# Machine-learning estimates for possibly hypothetical materials

Compound; Space group; Theory; Cohesive energy [eV/atom]
tetragonal SiRh2Al; #123; ML-r2SCAN; 5.6